These notes report only estimates from a machine-learned model of what the named methods would give, not calculations or measurements. Some random noise has been added.

With the estimated HSE06 functional, the pair stabilization energy (energy saved by combining two neutral defects into a neutral complex) for Au at a site normally held by W and the Cl-on-Se substitution side by side in single-layer WSe<sub>2</sub> works out to 2.46 eV.
The Eb for neutral defects (energy released on pairing) obtained with estimated HSE06 for a silver interstitial next to a scandium interstitial (Ag_{i}–Sc_{i}) in c-BN is 2.2 eV.
For the pairwise binding energy of Sb substituting for Se directly beside Sb substituting for Se in single-layer MoSe<sub>2</sub> (remark: all defects neutral), estimated HSE06 yields 0.4 eV.
The table lists the estimated HSE06 binding energy (neutral defects, energy released on pairing) for a Ti self-interstitial complexed with C at an interstitial site in anatase TiO2 as about 2.3 eV.
For the pairing energy (neutral pair from neutral constituents, energy cost of separating the pair) for Nb on Ga's site next to P on As's site in CuAu-I ordered InGaAs2 (P-4m2, an ordered alloy), the estimated HSE06 value is about 0.1 eV.
The binding energy E_b (energy released on pairing) for neutral defects obtained with estimated HSE06 for the vacancy-bismuth pair (V_Mg–Bi_Mg) in MgO (magnesium oxide) is 5.07 eV.
Within estimated HSE06, the binding energy (positive if they attract) (between neutral defects) for the complex formed by a nitrogen-on-arsenic substitution and a ruthenium-on-aluminum substitution in zinc blende AlAs comes to 0.2 eV.
